Estimates, from a fitted model

Columns: ML-estimated elastic constant C12 [GPa]; ML-estimated volume per atom [Å³]; ML-estimated linear thermal expansion coefficient [ppm/K]; ML-estimated bulk modulus K [GPa]
Fe2.71Ti0.29O4: 140 10.49 10.4 180
SrCe: 14 45.9 17.6 16
Mg₃K₃Mo₂O₂F₁₇: 23 14.19 21.8 35
F₂ (P6₃/mmc): 3.6 15.11 43.2 3.9
Ba₅Sb₃O₁₂F: 55 17.09 13.1 80
Mn₃Al₂Si₂.₉Sr₀.₁O₁₂: 110 9.84 6.5 180
Ca₂.₉₉Mg₀.₀₁Fe₁.₉₈Al₀.₀₂Si₃O₁₂: 90 10.96 6.8 160
CsRbCl2: 7.9 35.8 42.3 17
Mn0.7Ge0.3: 58 13.64 18.3 80
Mn₂.₄₃Fe₀.₄₇Ca₀.₁₂Al₁.₈₈₁Tl₀.₀₉₉Si₃O₁₂: 110 10.00 5.7 170
KCd₀.₉Ca₀.₁F₃: 35 16.33 15.2 55
KCaF₃: 23 16.75 21.5 50